Every entry in this file is a machine-learned estimate of what the listed functional would return, not a calculated or measured result. Some random noise has been added.

Next is one phosphorus atom in place of a host Si atom located at the Si(110)/Cr₃Si boundary (remark: an idealized interface), where ML-r2SCAN puts the segregation energy (energy change on moving the dopant from inside the semiconductor to its most stable interface site) at -0.9 eV.
When interstitial niobium at the buried interface of Y₀.₈Al₀.₂O₁.₅-covered Si(100) (remark: an idealized interface; a learned potential made the glass) is treated with ML-r2SCAN, the minimum segregation energy (interface minus semiconductor interior, at the most favourable site) is -0.39 eV.
Method: ML-HSE06; property: interstitial-to-cluster binding energy; structure: one molybdenum atom in an interstitial position bound to the C3V cluster in diamond-cubic germanium (Fd-3m) (remark: all defects neutral); value: 4.56 eV.
ML-r2SCAN predicts the dopant segregation energy (positive if the dopant prefers the semiconductor interior to every interface site) for selenium on the Ge sublattice sitting between the Au (fcc) film and the Ge(100) surface (remark: an idealized interface) to be -1.6 eV.
